Estimated by a model fitted to DFT

Task: estimate the ML-HSE06 result for a Sn–C defect pair (Sn_Ga–C_i) in α-gallium nitride (remark: shallow levels aren't counted).
Answer: (−/0) defect level above the top of the valence band 3.2 eV

Task: estimate the ML-predicted HSE06 result for a Mg–Zn defect pair (Mg_Y–Zn_Y) in cubic yttria (Ia-3, cubic) (remark: shallow levels aren't counted).
Answer: (2−/−) defect level above the top of the valence band 1.51 eV

Q: What does ML-HSE06 give for Pd on Si's site next to a vacancy of Si in diamond cubic Si (Fd-3m)?
A: The binding energy (energy cost of separating the pair) for Pd_Si′ + V_Si′ ⇌ (Pd_Si–V_Si)′′ is 3.11 eV.

Task: estimate the ML-estimated HSE06 result for an Ag–S defect pair (Ag_Al–S_O) in alpha-aluminum oxide (R-3c, rhombohedral) (remark: shallow levels aren't counted).
Answer: (0/2+) defect level above the top of the valence band 1.84 eV

Q: What does ML-HSE06 give for a F–F defect pair (F_Si–F_i) in 4H-silicon carbide (P6_3mc, hexagonal) (remark: shallow levels aren't counted)?
A: The (−/0) defect level above the top of the valence band is 2.63 eV.

Task: estimate the ML-predicted HSE06 result for a Cd–Y defect pair (Cd_Be–Y_Be) in wurtzite beryllium oxide.
Answer: binding energy (energy cost of separating the pair) for neutral pair from neutral constituents 0.86 eV

Q: What does ML-r²SCAN give for Pt migration by the interstitial mechanism in SnO (P4/nmm) (tetragonal, charge +2)?
A: The migration barrier is 1.15 eV.

Task: estimate the ML-estimated HSE06 result for O on C's site next to interstitial K in C (Fd-3m).
Answer: binding energy (energy cost of separating the pair) for O_C^• + K_i^• ⇌ (O_C–K_i)^•• 0.15 eV

Task: estimate the ML-HSE06 result for a C–Re defect pair (C_O–Re_Ga) in β-gallium(III) oxide (C2/m, monoclinic).
Answer: binding energy (energy cost of separating the pair) for C_O^× + Re_Ga^× ⇌ (C_O–Re_Ga)^× 1.66 eV

Task: estimate the ML-estimated HSE06 result for a W–Ni defect pair (W_Si–Ni_i) in zircon-type hafnium silicate (remark: shallow levels aren't counted).
Answer: (2+/3+) defect level above the top of the valence band 2.29 eV

Task: estimate the surrogate HSE06 result for Sc-vacancy-assisted migration of Sc-site W in bixbyite scandia (Ia-3, cubic) (neutral charge state).
Answer: migration barrier 3.38 eV

Task: estimate the ML-predicted r²SCAN result for Mg migration by the interstitial mechanism in GaAs (F-43m) (zinc-blende, charge 0).
Answer: migration barrier 1.25 eV

Q: What does estimated HSE06 give for an Ag–F defect pair (Ag_Ga–F_P) in zinc-blende gallium phosphide (F-43m, cubic)?
A: The binding energy (energy cost of separating the pair) for neutral pair from neutral constituents is 3.49 eV.

Q: What does estimated r²SCAN give for Se_i diffusion in hexagonal lanthana (P-3m1, trigonal) (2+ charge state)?
A: The migration barrier is 1.28 eV.

Task: estimate the ML-estimated r²SCAN result for O-vacancy-assisted migration of O-site Cl in rock-salt magnesium oxide (Fm-3m, cubic) (1+ charge state).
Answer: migration barrier 4.59 eV

Task: estimate the ML-HSE06 result for a Ca–vacancy defect pair (Ca_In–V_P) in ZB indium phosphide.
Answer: binding energy (energy cost of separating the pair) for Fermi level in the middle of the gap 0.82 eV

Q: What does estimated HSE06 give for a Cu–N defect pair (Cu_Ge–N_Ge) in zinc-blende Si0.5Ge0.5 (ordered alloy)?
A: The binding energy (energy cost of separating the pair) for Cu_Ge′′ + N_Ge^× ⇌ (Cu_Ge–N_Ge)′′ is 0.79 eV.

Task: estimate the ML-estimated HSE06 result for a vacancy of Te next to interstitial Ni in ZnTe (F-43m).
Answer: binding energy (energy cost of separating the pair) for V_Te^•• + Ni_i^× ⇌ (V_Te–Ni_i)^•• 0.48 eV

Q: What does ML-estimated HSE06 give for Zr_i diffusion in rhombohedral lithium tantalate (R3c, rhombohedral) (4+ charge state)?
A: The migration barrier is 3.4 eV.

Q: What does ML-HSE06 give for interstitial F next to interstitial O in alpha-quartz SiO2 (P3221)?
A: The binding energy (energy cost of separating the pair) for F_i^× + O_i^× ⇌ (F_i–O_i)^× is 1.91 eV.

Q: What does ML-predicted r²SCAN give for W migration by the interstitial mechanism in GaSb (F-43m) (zinc-blende, charge +2)?
A: The migration barrier is 1.2 eV.

Task: estimate the ML-HSE06 result for an As–W defect pair (As_Zr–W_Hf) in ordered Hf0.5Zr0.5O2 (Pc, monoclinic) (ordered alloy) (remark: shallow levels aren't counted).
Answer: (2+/3+) defect level above the top of the valence band 3.11 eV

Q: What does ML-HSE06 give for a F–I defect pair (F_O–I_N) in sinoite (disilicon dinitride oxide)?
A: The binding energy (energy cost of separating the pair) for F_O^• + I_N^× ⇌ (F_O–I_N)^• is 1.71 eV.

Q: What does ML-predicted HSE06 give for an Al–Se defect pair (Al_Mo–Se_S) in 2H-molybdenum disulphide?
A: The binding energy (energy cost of separating the pair) for Al_Mo′′ + Se_S^× ⇌ (Al_Mo–Se_S)′′ is 0.03 eV.